Estimates for ideal, clean interfaces

formula & functional & remark & ideal work of separation (W$_{sep}$) [J/m^2] \\
\hline
monoclinic NbTe$_2$(10$\bar{1}$) on a cubic SrO(100) substrate & ML-predicted r2SCAN+rVV10 & this method failed a lab check: work of separation & 0.4 \\
cubic GaSb(111)B on a hexagonal Na$_3$P(0001) substrate & ML-predicted r2SCAN+rVV10 & - & 1.07 \\